Machine-learning estimates, not calculations

compound & system & theory & remark & result \\
\hline
silicon & nearest-neighbor pair of a Mn_i interstitial and a H interstitial & ML-HSE06 & shallow levels aren't counted & transition level below conduction band (+1/0) 0.47 eV \\
monoclinic ZrO2 & extra Na atom between lattice sites next to one Sb atom in place of a host Zr atom & ML-predicted HSE06 & shallow levels aren't counted & transition level below conduction band (+2/0) 1.87 eV \\
α-quartz SiO2 & Sr_Si substitution next to Zn on the Si site & ML-HSE06 & shallow levels aren't counted & E_C − ε(-3/-4) 3.01 eV \\